# Neural-network predictions

compound	space group	case	method	result
cubic Sr₂AlVO₆	Fm3̄m	at 300 K	ML-r²SCAN	lattice thermal conductivity κ_pure of isotopically pure material 8.9 W/m-K
trigonal Ga₁₂SbAs₂P₉	P31m	at 300 K	ML-r²SCAN	lattice thermal conductivity κ_pure of isotopically pure material 37 W/m-K
NaBS4O14	P21/c	at 300 K	ML-r²SCAN	lattice thermal conductivity κ_pure of isotopically pure material 0.98 W/m-K
trigonal CdAl₂Ge₂O₈	P3̄	at 300 K	ML-r²SCAN	lattice thermal conductivity κ_pure of isotopically pure material 5.2 W/m-K
trigonal Ca₃C₃Se	P3m1	at 300 K	ML-r²SCAN	lattice thermal conductivity κ_pure of isotopically pure material 2.69 W/m-K
tetragonal ZrNi₂Se₄	I4₁/amd	at 300 K	ML-r²SCAN+U	lattice thermal conductivity κ_pure of isotopically pure material 3.8 W/m-K
trigonal MgBeSeS	P3m1	-	ML-r²SCAN	r2SCAN-BTE orientationally averaged lattice thermal conductivity at 300 K in the isotopically pure limit 27.2 W/m-K
orthorhombic LiNaGa₂Sb₈	Pmn2₁	temperature: 300	ML-r²SCAN+rVV10	r2SCAN-BTE orientationally averaged lattice thermal conductivity at 300 K in the isotopically pure limit 0.95 W/m-K
orthorhombic Ra₂MgZrSe₅	Cmc2₁	at 300 K	ML-r²SCAN+rVV10	lattice thermal conductivity κ_pure of isotopically pure material 1.08 W/m-K
rhombohedral CaLaAsS	R3m	temperature: 300	ML-r²SCAN+rVV10	r2SCAN-BTE orientationally averaged lattice thermal conductivity at 300 K in the isotopically pure limit 6.1 W/m-K
orthorhombic TlKZn₂As₂S₆	I222	temperature: 300	ML-r²SCAN	r2SCAN-BTE orientationally averaged lattice thermal conductivity at 300 K in the isotopically pure limit 0.49 W/m-K
rhombohedral Pt₃SiO₈	R3̄m	temperature: 300	ML-r²SCAN	r2SCAN-BTE orientationally averaged lattice thermal conductivity at 300 K in the isotopically pure limit 70 W/m-K
triclinic Ba₃PN₃	P1̄	at 300 K	ML-r²SCAN	lattice thermal conductivity κ_pure of isotopically pure material 0.99 W/m-K
triclinic C₁₅H₁₄BrNO	P1̄	at 300 K	ML-r²SCAN	lattice thermal conductivity κ_pure of isotopically pure material 1.39 W/m-K
triclinic Ca₂La₂O₅	P1̄	at 300 K	ML-r²SCAN	lattice thermal conductivity κ_pure of isotopically pure material 2.51 W/m-K
triclinic Ag₂MgGeTe₄	P1̄	-	ML-r²SCAN	r2SCAN-BTE orientationally averaged lattice thermal conductivity at 300 K in the isotopically pure limit 0.69 W/m-K